Estimated by a model fitted to DFT

{"compound": "orthorhombic PtSi(100)/tetragonal NbRu(101) interface", "method": "ML-estimated r2SCAN+rVV10", "work of interfacial separation [J m⁻²]": 3.95}
{"compound": "6H SiC(0001)B/hexagonal AlN(0001)A interface", "method": "ML-estimated r2SCAN+rVV10", "work of interfacial separation [J m⁻²]": 7.12}
{"compound": "hexagonal MoP(0001)/cubic Rh(111) interface", "method": "ML-estimated r2SCAN+rVV10", "work of interfacial separation [J m⁻²]": 5.57}
{"compound": "rhombohedral Ni3C(10-14)/cubic Pt(100) interface", "method": "ML-estimated r2SCAN+rVV10", "work of interfacial separation [J m⁻²]": 4.38}